According to ML-r2SCAN+rVV10, TaCaTe₃ in #166 has a formation energy of -0.9 eV/atom.

According to ML-r2SCAN+rVV10, YAlO₃ (110) [Pnma] with a Rb₂HgO₂ (001) [I4/mmm] overlayer (remark: this method failed a lab check) has a work of separation of 0.7 J/m².

At the ML-r2SCAN+rVV10 level, C2/m TaTe2(20-1) on P63/mmc WS2(0001) (remark: this method failed a lab check) shows a work of separation of 0.3 J/m².

At the ML-HSE06 with spin–orbit coupling level, In0.25Al0.25Ga0.5As/In0.1875Al0.8125As0.5Sb0.5 on InP(001) (remark: this method failed a lab check) shows an electron barrier from the first layer into the second of 0.6 eV.

At the ML-HSE06 hybrid DFT level, Zn_Li in lithium phosphate (Li₃PO₄) in #31 (remark: further charges may be stable) shows a transition level above valence band (+1/0) of 6.4 eV.

According to ML-r2SCAN+rVV10 with HSE06 band edges, Ni (111)/GaPO₄ (011̄2) has an electron barrier of 2.5 eV.

According to ML-r2SCANh, LiLa₂O₂(AsO₄) in #1 has an electronic permittivity of 3.5.

At the ML-r2SCAN meta-GGA level, Ti dissolved in Pt at 900 K shows a free energy of segregation to grain boundaries of 0.0 eV.